ML-r2SCAN gives Zr3AlN (Cmcm) a bulk modulus of 148 GPa.
ML-r2SCAN predicts that La2Mn (C2/m) has a bulk modulus of 27 GPa.
ML-r2SCAN predicts that NiPd4Zn3 (P4/mmm, tetragonal) has a bulk modulus of 168 GPa.
ML-r2SCAN predicts that La2ZnNi3Ir (P3m1, trigonal) has a bulk modulus of 96 GPa.
ML-r2SCAN gives Mn2Pd5Zn (Pbam, orthorhombic) a bulk modulus of 157 GPa.
ML-r2SCAN gives Ca2RhHfO6 (Fm-3m, cubic) a bulk modulus of 189 GPa.
ML-r2SCAN gives VNi12Si3 (P4/mmm) a bulk modulus of 238 GPa.
ML-r2SCAN predicts that YTe3C (Pm-3m) has a bulk modulus of 56 GPa.
ML-r2SCAN gives Y3Hf8Al3CoGe (Pm, monoclinic) a bulk modulus of 94 GPa.
ML-r2SCAN predicts that HoIr2B2C (I4/mmm) has a bulk modulus of 235 GPa.
ML-r2SCAN gives CoCdF4 (I4/mcm, tetragonal) a bulk modulus of 107 GPa.
ML-r2SCAN+rVV10 gives K2ZrSe3 (Cmc21) a bulk modulus of 21 GPa.
ML-r2SCAN gives NbCoP2 (Pnma, orthorhombic) a bulk modulus of 186 GPa.
ML-r2SCAN gives LuB3O6 (Ibam, orthorhombic) a bulk modulus of 150 GPa.
ML-r2SCAN gives LaMgSc2Al2 (P-3m1) a bulk modulus of 60 GPa.
ML-r2SCAN predicts that YMgAu2Al2 (P-3m1, trigonal) has a bulk modulus of 90 GPa.